# Approximate values from a learned model for materials that may not exist (not simulated directly)

ML-r2SCAN, quasi-harmonic to first order run on Ba2RhZn6 [P-3m1, no. 164] finished: r²SCAN orientation-averaged coefficient of linear thermal expansion at 300 K = 20.1 ppm/K
ML-r2SCAN, quasi-harmonic to first order run on Hf15Ni3Bi2 [Pmn21, no. 31] finished: r²SCAN orientation-averaged coefficient of linear thermal expansion at 300 K = 8.4 ppm/K